# Predictions of a model fitted to DFT for possibly hypothetical materials

With ML-r2SCAN+U+rVV10, we obtain for SiGeH$_{6}$C$_{4}$O$_{6}$ (space group Pm, monoclinic) a characteristic Debye temperature Θ of 317 K. Calculations on Fr$_{3}$NaAlF$_{7}$ (space group Cm, monoclinic) (T/K = 300) with ML-r²SCAN yield a κ$_{ph}$ of 0.92 W/(m·K). With ML-r2SCAN+U, we obtain for LiUV15O39 (space group P-6m2) (at 300 K) a lattice thermal conductivity at a grain size of 100 nm of 1.75 W/(m·K). Calculations on PtCu2Au (space group P4212) with ML-r²SCAN yield a reflectance (λ = 650 nm) of 65.1 %. Calculations on Ho$_{4}$Si$_{7}$SnRh$_{8}$ (space group I4/mmm, tetragonal) with ML-r²SCAN yield an absorptive part of the interband relative permittivity at 3 eV of 11.1. With ML-r2SCAN+SOC, we obtain for InAlSnO5 (space group P2/m) a k-linear conduction-band spin-splitting coefficient of 0.0000 eV Å. With ML-r²SCAN, we obtain for Y$_{3}$RhIr$_{2}$Zn$_{2}$Sn (space group Amm2, orthorhombic) a solar absorptivity of the opaque material of 40.2 %. Calculations on the (010) facet of Ag$_{2}$SiS$_{3}$ (space group Cmc2$_{1}$, orthorhombic) with ML-r²SCAN yield a predicted energy gap at the surface of 1.70 eV. Calculations on LiAlGe$_{4}$O$_{10}$ (space group P2/c, monoclinic) with ML-r²SCAN yield a constant-volume specific heat (Cv, 298 K) of 0.565 J/g·K. With ML-r2SCAN+rVV10 shifted to the HSE06 gap, we obtain for P$_{9}$H$_{9}$N$_{3}$O$_{5}$ (space group P$\bar{1}$, triclinic) a photovoltaic efficiency limit of a 0.5 μm film from direct optical transitions of 1.9 %. With ML-r2SCAN+rVV10, we obtain for GeTeS glass (atomic ratio Ge:Te:S = 20:25:55) (remark: a learned potential made the glass) a mean nearest-neighbour bond distance of 2.341 Å. With ML-r²SCAN, we obtain for tetragonal AgV<sub>2</sub>ScN (space group P4/mmm) an absorptive part of the interband relative permittivity at 5 eV of 7.28.